Provenance: each value below was estimated by a machine-learned model emulating the named method, and none was calculated or measured. Some random noise has been added.

With ML-predicted r2SCAN, the dopant segregation energy (positive if the dopant prefers the semiconductor interior to every interface site) for the F interstitial where Sn meets SiGe(110) (remark: an idealized interface) is -1.4 eV.
In this work, the interface segregation energy for one Mo atom in an interstitial position at the interface between amorphous Al0.6Hf0.4O1.7 and SiGe(001) (remark: an idealized interface; a learned potential made the glass) at the ML-predicted r2SCAN level is about -0.3 eV.
Note on an extra Li atom between lattice sites at the buried interface of Pt-covered SiGe(110) (remark: an idealized interface): interface segregation energy (referenced to the dopant inside the semiconductor, negative if the best interface site attracts it) with ML-predicted r2SCAN is -1.0 eV.
ML-predicted r2SCAN puts the interface segregation energy for a substitutional B atom at the Ge(110) face beneath a layer of V3Ge (remark: an idealized interface) at -1.0 eV.
The ML-predicted r2SCAN result for the bulk-to-interface transfer energy (dopant energy at the best interface site minus that in the semiconductor) of the LaB6/Si(001) heterointerface hosting substitutional Ge on the Si site (remark: an idealized interface) is -0.1 eV.
Going by ML-predicted r2SCAN, the dopant segregation energy (best interface site relative to the semiconductor interior, negative if the interface is preferred) for the In-on-Si substitution sitting between the LuSi film and the SiGe(001) surface (remark: an idealized interface) should be -0.89 eV.
Entry for interstitial Cu located at the Ge(001)/Ga (α-gallium) boundary (remark: an idealized interface): ML-predicted r2SCAN dopant segregation energy (best interface site relative to the semiconductor interior, negative if the interface is preferred) = -1.6 eV.
For a single Ga atom replacing Si at the buried interface of W-covered Si(111) (remark: an idealized interface), the segregation energy per dopant atom at the ML-predicted r2SCAN level of theory is -0.6 eV.
[ML-predicted r2SCAN] The solute segregation energy (energy with the dopant at its preferred interface site less that with it in the semiconductor) for the vanadium interstitial sitting between the amorphous Tm0.7Al0.3O0.91N0.39 film and the SiGe3(001) surface (remark: an idealized interface; a learned potential made the glass) is -5.83 eV.
In this work, the energy of segregation (dopant at the optimal interface site minus dopant in the semiconductor) for substitutional C at the plane of contact between amorphous SiO2 and Si(001) (remark: an idealized interface; a learned potential made the glass) at the ML-predicted r2SCAN level is -1.1 eV.
